Q: What does ML-r2SCAN+rVV10 give for Sn22H28N6O8Zn (P-1)?
A: The estimated direct band gap deformation potential ∂Eg,dir/∂ln V is 2.81 eV.

Task: estimate the ML-r2SCAN+rVV10 result for CsEuPS3 (P2_1/c).
Answer: estimated direct band gap deformation potential ∂Eg,dir/∂ln V 0.71 eV

Task: estimate the ML-r2SCAN+rVV10 result for CsSnAt3 (R3m).
Answer: estimated direct band gap deformation potential ∂Eg,dir/∂ln V 4.49 eV

Task: estimate the ML-r2SCAN result for AgP7 (I4_1/acd).
Answer: estimated direct band gap deformation potential ∂Eg,dir/∂ln V 1.77 eV

Task: estimate the ML-r2SCAN+rVV10 result for LaAsS4 (P-1).
Answer: estimated direct band gap deformation potential ∂Eg,dir/∂ln V 1.92 eV

Q: What does ML-r2SCAN+rVV10 give for ordered Ba1.5Sr0.5LaInTe5 (Cmc2_1)?
A: The estimated direct band gap deformation potential ∂Eg,dir/∂ln V is 0.76 eV.

Q: What does ML-r2SCAN give for Sr3Ca6Ac2P8 (P1)?
A: The estimated direct band gap deformation potential ∂Eg,dir/∂ln V is 2.00 eV.

Q: What does ML-r2SCAN give for NaTl5C2O8 (Cm)?
A: The estimated direct band gap deformation potential ∂Eg,dir/∂ln V is 0.80 eV.

Task: estimate the ML-r2SCAN+rVV10 result for Ag2ZnSiSe4 (I-42m).
Answer: estimated direct band gap deformation potential ∂Eg,dir/∂ln V -2.70 eV

Q: What does ML-r2SCAN+U give for CaBaGe2O6 (C2/c)?
A: The estimated direct band gap deformation potential ∂Eg,dir/∂ln V is -2.63 eV.

Task: estimate the ML-r2SCAN result for Sr2TaO3N (Cmcm).
Answer: estimated direct band gap deformation potential ∂Eg,dir/∂ln V 0.46 eV

Task: estimate the ML-r2SCAN+rVV10 result for K2AuBi (Cmcm).
Answer: estimated direct band gap deformation potential ∂Eg,dir/∂ln V -0.35 eV

Task: estimate the ML-r2SCAN+U result for SrCrO6 (C2/m).
Answer: estimated direct band gap deformation potential ∂Eg,dir/∂ln V 0.38 eV

Q: What does ML-r2SCAN give for RaCa2SiSe3O12 (P-1)?
A: The estimated direct band gap deformation potential ∂Eg,dir/∂ln V is 0.47 eV.

Q: What does ML-r2SCAN give for CaIn2(P2O7)2 (C2/c)?
A: The estimated direct band gap deformation potential ∂Eg,dir/∂ln V is -5.49 eV.

Task: estimate the ML-r2SCAN result for CsRb3Mg4B12F48 (R-3c).
Answer: estimated direct band gap deformation potential ∂Eg,dir/∂ln V -3.46 eV

Task: estimate the ML-r2SCAN+U result for CrGe2O6 (P42/mnm).
Answer: estimated direct band gap deformation potential ∂Eg,dir/∂ln V -3.14 eV

Q: What does ML-r2SCAN give for K3AsO4 (P6_3)?
A: The estimated direct band gap deformation potential ∂Eg,dir/∂ln V is -3.25 eV.

Q: What does ML-r2SCAN+rVV10 give for Ba2AlTaS6 (R-3m)?
A: The estimated direct band gap deformation potential ∂Eg,dir/∂ln V is 2.23 eV.

Q: What does ML-r2SCAN+rVV10 give for Ca4SbAsO (P-1)?
A: The estimated direct band gap deformation potential ∂Eg,dir/∂ln V is 1.32 eV.

Task: estimate the ML-r2SCAN result for Li3PO2S2 (P21/c).
Answer: estimated direct band gap deformation potential ∂Eg,dir/∂ln V -0.09 eV

Q: What does ML-r2SCAN+rVV10 give for ScBiS3 (Cmc2_1)?
A: The estimated direct band gap deformation potential ∂Eg,dir/∂ln V is 2.68 eV.

Q: What does ML-r2SCAN+rVV10 give for C12H14CuO7As2 (C2/c)?
A: The estimated direct band gap deformation potential ∂Eg,dir/∂ln V is 0.31 eV.

Q: What does ML-r2SCAN give for Ag2Li2B2O5 (Cmcm)?
A: The estimated direct band gap deformation potential ∂Eg,dir/∂ln V is -1.32 eV.